The ML-estimated indentation hardness of Pt<sub>0.8</sub>Rh<sub>0.2</sub> is 0.97 GPa (room temperature).
The ML-estimated indentation hardness of Eu3Er5O12 is 7.8 GPa (room temperature).
The ML-estimated indentation hardness of Hg<sub>3</sub>Br<sub>2</sub>O<sub>2</sub> is 0.488 GPa (room temperature).